Surrogate-model predictions

a cubic ZnSe2(100)/cubic SrTiO3(100) junction was studied in surrogate r²SCAN+rVV10, where its work of separation equals 0.48 J m-2.
Within surrogate r²SCAN+rVV10, Im-3m Mo(110) on Cm AlGa3N4(010) [wurtzite (11-20)] (remark: this method failed a lab check: work of separation) is found to have a work of separation of 3.05 J m-2.
a body-centered tetragonal In(001)/cubic Rb2O(110) junction was studied in surrogate r²SCAN+rVV10 (remark: this method failed a lab check: work of separation), where its work of separation equals 1.05 J m-2.
P213 RhSi(110) on I-43m Pd16S7(110) was studied in surrogate r²SCAN+rVV10, where its work of separation equals 3.15 J m-2.
Within surrogate r²SCAN+rVV10, an orthorhombic CoGe2(201)/cubic V3Si(110) junction is found to have a work of separation of 4.26 J m-2.
Within surrogate r²SCAN+rVV10, a tetragonal TaTe4(110)/orthorhombic Sc2Se3(001) junction (remark: this method failed a lab check: work of separation) is found to have a work of separation of 0.27 J m-2.
Within surrogate r²SCAN+rVV10, P63/mmc AuSn(0001) on Fm-3m Li2O(111) (remark: this method failed a lab check: work of separation) is found to have a work of separation of 0.59 J m-2.
Within surrogate r²SCAN+rVV10, Pbcn Mo2C(101) on P-3m1 ZrTe2(0001) is found to have a work of separation of 1.71 J m-2.
a tetragonal FeNi(100)/orthorhombic BaZnOS(110) junction was studied in surrogate r²SCAN+rVV10 (remark: this method failed a lab check: work of separation), where its work of separation equals 1.92 J m-2.
P63mc InN(10-10) on I4/mcm SrS2(112) was studied in surrogate r²SCAN+rVV10, where its work of separation equals 1.76 J m-2.
the W(110)–HfSi2(111) (C49 structure) interface was studied in surrogate r²SCAN+rVV10 (remark: this method has passed no lab check, and failed one on pairs that react), where its work of separation equals 4.37 J m-2.
Within surrogate r²SCAN+rVV10, a rhombohedral Ga2O3(01-12)/hexagonal MoS2(0001) junction is found to have a work of separation of 0.45 J m-2.
Within surrogate r²SCAN+rVV10, a tetragonal InGaSb2(100) [zincblende (110)]/monoclinic SrAl4O7(001) junction is found to have a work of separation of 1.08 J m-2.
Within surrogate r²SCAN+rVV10, P-421c Pd4S(110) on I4/mcm TiSb2(101) is found to have a work of separation of 3.12 J m-2.
Within surrogate r²SCAN+rVV10, Pm-3m LaSn3(111) on Fm-3m Pb(111) is found to have a work of separation of 1.08 J m-2.
Within surrogate r²SCAN+rVV10, a cubic YP(100)/fcc Pt(100) junction is found to have a work of separation of 3.27 J m-2.
Within surrogate r²SCAN+rVV10, a rock-salt TmN(100)/cubic InSb(100) junction is found to have a work of separation of 0.75 J m-2.
an orthorhombic ScSi(010)/Td-WTe2(001) junction was studied in surrogate r²SCAN+rVV10, where its work of separation equals 1.02 J m-2.
Within surrogate r²SCAN+rVV10, an orthorhombic NiGe(001)/hexagonal Mg(10-10) junction is found to have a work of separation of 1.91 J m-2.
a tetragonal FePd(001)/trigonal Ni2In3(01-11) junction was studied in surrogate r²SCAN+rVV10, where its work of separation equals 3.03 J m-2.
Within surrogate r²SCAN+rVV10, a tetragonal Mn2Au(110)/spinel ZnCr2O4(100) junction (remark: this method failed a lab check: work of separation) is found to have a work of separation of 2.31 J m-2.
Within surrogate r²SCAN+rVV10, a trigonal Sb2Te(0001)/orthorhombic BaAu2P4(111) junction (remark: this method failed a lab check: work of separation) is found to have a work of separation of 0.75 J m-2.
Within surrogate r²SCAN+rVV10, a hexagonal LaBr3(10-10)/rhombohedral ZrCl2(0001) junction is found to have a work of separation of 0.21 J m-2.
a rhombohedral TlErS2(0001)/rhombohedral RbHoS2(0001) junction was studied in surrogate r²SCAN+rVV10, where its work of separation equals 0.73 J m-2.